Learned estimates of DFT results for materials that may not exist (not first-principles results)

Calculations on Ni on Sb's site in Na2CuHg4Sb2S9 (space group Pbcm) with ML-r2SCAN with HSE06 band edges (remark: further charges may be stable) yield a donor level (+1/0) above Ev of 0.43 eV.